# Properties predicted by machine learning

We ran ML-r2SCAN+rVV10 on a tetragonal tin dioxide (100)/orthorhombic AuSn4 (010) stack (remark: this method failed a lab check) and found that its work of separation W_sep is 0.8 J m-2.
We ran ML-r2SCAN+rVV10 on a hexagonal ruthenium (0001)/orthorhombic yttrium monosilicide (111) stack, fit 2 (remark: this method failed a lab check) and found that its work of separation W_sep is 3.8 J m-2.
We ran ML-r2SCAN+rVV10 on a cubic ruthenium aluminide (111)/α-Ga (001) stack (remark: this method failed a lab check) and found that its work of separation W_sep is 4.4 J m-2.
We ran ML-r2SCAN+rVV10 on a rhombohedral indium monoselenide (0001)/monoclinic Ba2Bi2O5 (100) stack (remark: this method failed a lab check) and found that its work of separation W_sep is 0.3 J m-2.